Estimated by a model fitted to DFT

With ML-estimated r2SCAN+rVV10, we obtain for Fddd RuAl2(101) covered by Pm-3m TbHg(110) (remark: this method failed a lab check: work of separation) a work of interfacial separation of 2.47 J m-2.
Calculations on I4/mmm In(101) covered by P6/mmm YCu5(10-10) with ML-estimated r2SCAN+rVV10 yield a work of interfacial separation of 2.09 J m-2.
With ML-estimated r2SCAN+rVV10, we obtain for Fm-3m Cu(100) covered by P4/mmm PdHg(110) a work of interfacial separation of 2.52 J m-2.
Calculations on Pm-3m MgAu(111) covered by Pm-3m LaCd(100) with ML-estimated r2SCAN+rVV10 yield a work of interfacial separation of 2.58 J m-2.
With ML-estimated r2SCAN+rVV10, we obtain for Pmc21 AlInN2(010) [wurtzite (10-10)] on P-3m1 Tm2O2S(0001) a work of interfacial separation of 1.49 J m-2.
Calculations on F-43m AlP(111)A covered by P6_3/mmc Pt2Si3(0001) with ML-estimated r2SCAN+rVV10 (remark: this method failed a lab check: work of separation) yield a work of interfacial separation of 2.09 J m-2.
With ML-estimated r2SCAN+rVV10, we obtain for Pm-3m ScAl3(100) on Pm-3m LaSn3(100) a work of interfacial separation of 1.96 J m-2.
Calculations on P-3m1 Co2AlSi2(11-20) covered by Fm-3m LaTe(100) with ML-estimated r2SCAN+rVV10 yield a work of interfacial separation of 1.68 J m-2.
With ML-estimated r2SCAN+rVV10, we obtain for I4/m Ba2CaWO6(112) covered by Im-3 IrAs3(110) a work of interfacial separation of 1.18 J m-2.
Calculations on Fm-3m BaF2(110) covered by I-42m Cu2CdSiTe4(110) with ML-estimated r2SCAN+rVV10 yield a work of interfacial separation of 0.36 J m-2.
Calculations on Ibam Ba2ZnBi2(010) on Fm-3m NaI(100) with ML-estimated r2SCAN+rVV10 yield a work of interfacial separation of 0.31 J m-2.
Calculations on Pm-3m MgAg(100) covered by Fm-3m Pd(100) with ML-estimated r2SCAN+rVV10 yield a work of interfacial separation of 3.56 J m-2.
Calculations on R-3m TlBiS2(0001) covered by P6_3/mcm Zr5Al3C(0001) with ML-estimated r2SCAN+rVV10 (remark: this method failed a lab check: work of separation) yield a work of interfacial separation of 1.98 J m-2.
Calculations on P4/mmm MnPt(110) covered by Pm-3m FeNi3(100) with ML-estimated r2SCAN+rVV10 yield a work of interfacial separation of 4.3 J m-2.
Calculations on Fd-3m YRh2(110) covered by P3_121 IrGe4(0001) with ML-estimated r2SCAN+rVV10 yield a work of interfacial separation of 3.54 J m-2.
Calculations on P4/nmm AgLaOS(001) on Pbam PbZrO3(001) with ML-estimated r2SCAN+rVV10 yield a work of interfacial separation of 1.27 J m-2.
With ML-estimated r2SCAN+rVV10, we obtain for Pnma Ru4Si3(010) on P6222 NbGe2(0001) a work of interfacial separation of 3.63 J m-2.
Calculations on R32 Ni3S2(10-11) on I4mm BaSrTi2O6(110) [perovskite (100)] with ML-estimated r2SCAN+rVV10 (remark: this method failed a lab check: work of separation) yield a work of interfacial separation of 1.19 J m-2.
With ML-estimated r2SCAN+rVV10, we obtain for P4_2/ncm AuI(001) covered by Pnnm CuSe2(101) (remark: this method failed a lab check: work of separation) a work of interfacial separation of 0.28 J m-2.
Calculations on P6/mmm ScB2(10-11) on Cmcm ZrSi2(001) with ML-estimated r2SCAN+rVV10 yield a work of interfacial separation of 2.85 J m-2.
Calculations on Fm-3m Cu(100) covered by Pnma ZrPtGe(100) with ML-estimated r2SCAN+rVV10 yield a work of interfacial separation of 3.17 J m-2.
With ML-estimated r2SCAN+rVV10, we obtain for C2/c Bi2Se3O10(110) covered by P6_3/m Si3N4(10-10) a work of interfacial separation of 1.18 J m-2.
With ML-estimated r2SCAN+rVV10, we obtain for P6_3mc MgTe(10-10) covered by I4/mmm Dy2O2Te(101) a work of interfacial separation of 0.65 J m-2.
With ML-estimated r2SCAN+rVV10, we obtain for Cmc2_1 Si2N2O(110) covered by Pnma GdGaO3(110) a work of interfacial separation of 2.51 J m-2.